Estimates, from a fitted model

For each compound: ML-estimated bulk modulus K [GPa]; ML-estimated Debye temperature [K]; ML-estimated thermal conductivity [W/m·K]; ML-estimated atomic volume Ω [Å³ per atom]; ML-estimated formation enthalpy [eV/atom]
B$_2$Au$_4$O$_9$: 84 283 8.8 12.00 -0.93
PbS$_2$: 56 206 1.46 23.6 -0.36
GePRh [P-62m]: 167 413 9.3 15.21 -0.55
Co$_{0.44}$Rh$_{1.56}$Zn$_{11}$: 114 339 27.6 14.26 -0.25
Ga$_{0.03}$Al$_{0.97}$As: 74 388 35.3 22.7 -0.58
Er$_2$Zr$_2$O$_7$: 171 515 1.89 12.96 -3.84
Mg$_{0.81}$Mn$_{0.19}$Cr$_2$O$_4$: 197 623 8.2 10.40 -2.59
Gd$_4$P$_3$: 81 270 2.71 24.0 -1.53